Surrogate-model predictions

Task: estimate the estimated HSE06 result for interstitial C next to interstitial Na in diamond cubic Si (Fd-3m).
Answer: binding energy (energy released on pairing) for Fermi energy at mid-gap 0.64 eV

Q: What does ML-predicted HSE06 give for Al_Zn–B_In in indium gallium zinc oxide (InGaZnO4) (P2/m, monoclinic) (atomically ordered alloy)?
A: The binding energy (energy released on pairing) for Al_Zn^1+ + B_In^1+ -> (Al_Zn–B_In)^2+ is -0.15 eV.

Task: estimate the ML-HSE06 result for Mg_Zn–P_Zn in wurtzite zinc monoxide (P63mc, hexagonal) (remark: shallow levels aren't counted).
Answer: (3+/1+) CTL above the VBM 1.74 eV

Q: What does ML-estimated HSE06 give for Ti_Hf–Ni_i in m-hafnium(IV) oxide?
A: The binding energy (energy released on pairing) for neutral pair from neutral constituents is 0.58 eV.

Q: What does surrogate HSE06 give for Cl_i–Mn_i in hexagonal lanthanum sesquioxide?
A: The binding energy (energy released on pairing) for Cl_i^0 + Mn_i^2+ -> (Cl_i–Mn_i)^2+ is 0.63 eV.

Q: What does surrogate HSE06 give for Ga_Si–Zr_Ge in zinc-blende Si0.5Ge0.5 (F-43m, cubic) (atomically ordered alloy)?
A: The binding energy (energy released on pairing) for Ga_Si^1- + Zr_Ge^0 -> (Ga_Si–Zr_Ge)^1- is 0.03 eV.

Task: estimate the ML-HSE06 result for B on Al's site next to Br on O's site in α-Al2O3 (R-3c) (remark: shallow levels aren't counted).
Answer: (3+/2+) CTL above the VBM 0.23 eV

Q: What does ML-HSE06 give for Ba_Zn–Cd_Zn in zinc-blende ZnS (F-43m, cubic)?
A: The binding energy (energy released on pairing) for neutral pair from neutral constituents is 0.01 eV.